Within ML-DFT-r2SCAN, EuGa3V4O16 (europium gallium vanadium oxide) (space group No. 21) is found to have an electronic permittivity of 4.32.

VCu2AgSeO3 (space group No. 2) was studied in ML-DFT-HSE06, where its electronic permittivity equals 6.24.

Within ML-r2SCAN and HSE06, Ba2Cu2NpS5 (barium copper neptunium sulfide) (space group No. 12) is found to have an electronic permittivity of 6.29.

Within ML-DFT-r2SCAN, Rb2KHoF6 (space group I4/m) is found to have an electronic permittivity of 1.98.

Ag2SiSeS2 (space group No. 36) was studied in ML-HSE06, on the structure from r2SCAN, where its electronic permittivity in HSE06 equals 6.02.

Within ML-r2SCANh, FrCsH2I4 (space group Pmn21) is found to have an electronic permittivity of 2.95.

Within ML-PBEsol+U, Si5O4Se6 (space group No. 84) is found to have an electronic permittivity of 3.53.

Within ML-r2SCAN and r2SCAN+rVV10, Ca4SnAs4 (calcium tin arsenide) (space group No. 137) is found to have an electronic permittivity of 9.2.

HfTa(AsO4)3 (space group No. 161) was studied in ML-DFT-r2SCAN, where its electronic permittivity equals 3.09.

Within ML-DFT-r2SCAN, Bi5O7I (space group No. 73) is found to have an electronic permittivity of 5.40.

Within ML-r2SCAN and HSE06, Na2CN2 (space group Pa-3) is found to have an electronic permittivity of 2.53.

Within ML-r2SCAN and r2SCAN+rVV10, LiAlBr3 (space group P21/m) is found to have an electronic permittivity of 3.24.

Within ML-DFT-r2SCAN, Li8HfP4 (lithium hafnium phosphide) (space group No. 105) is found to have an electronic permittivity by r2SCAN of 6.34.

Within ML-DFT-HSE06, zinc molybdate (space group No. 15) is found to have an electronic permittivity of 4.06.

Within ML-HSEsol, Mg2Cd2TeSe3 (space group No. 5) is found to have an electronic permittivity of 5.30.

BaGa2Si3Au4S12 (space group No. 1) was studied in ML-r2SCAN and r2SCAN+rVV10, where its electronic permittivity equals 5.80.

Within ML-DFT-r2SCAN, Bi2GaTaO7 (space group Imma) is found to have an electronic permittivity by r2SCAN of 6.12.

CuMoO4 (space group P2/c) was studied in ML-r2SCAN+U, where its electronic permittivity equals 6.36.

wurtzite-derived Zn2PN3 was studied in ML-DFT-r2SCAN, where its electronic permittivity equals 5.09.

K2ZrHf2O7 (potassium zirconium hafnium oxide) (space group No. 15) was studied in ML-DFT-r2SCAN, where its electronic permittivity equals 3.59.

Within ML-DFT-HSE06, NaPrO2 (sodium praseodymium oxide) (space group No. 141) is found to have an electronic permittivity of 3.46.

Within ML-DFT-HSE06, Li4Al3Si3O12I (space group No. 218) is found to have an electronic permittivity of 2.45.

Mg2CdP2 (magnesium cadmium phosphide) (space group No. 156) was studied in ML-DFT-r2SCAN, where its electronic permittivity equals 9.4.

BaLaYHfO6 (space group No. 1) was studied in ML-DFT-r2SCAN, where its electronic permittivity equals 4.29.

Mg5Zn4CdO10 (magnesium zinc cadmium oxide) (space group No. 14) was studied in ML-DFT-r2SCAN, where its electronic permittivity by r2SCAN equals 3.86.

Cu2GaAlSe2S2 (space group No. 1) was studied in ML-DFT-r2SCAN, where its electronic permittivity by r2SCAN equals 7.25.

Within ML-HSE06, on the structure from r2SCAN, LaPaGe2O8 (space group No. 122) is found to have an electronic permittivity in HSE06 of 3.73.

Within ML-DFT-HSE06, MgTiN2 (magnesium titanium nitride) (space group No. 122) is found to have an electronic permittivity of 5.61.

Within ML-DFT-r2SCAN, SnGe9 (tin germanide) (space group No. 2) is found to have an electronic permittivity by r2SCAN of 17.6.

NaAgS (sodium silver sulfide) (space group No. 5) was studied in ML-DFT-r2SCAN, where its electronic permittivity by r2SCAN equals 5.04.

Within ML-DFT-HSE06, Sr2Cu7As6O24 (space group No. 13) is found to have an electronic permittivity of 3.38.

CrAs6RuO18 (space group P212121) was studied in ML-r2SCAN+U and HSE06, where its electronic permittivity equals 3.34.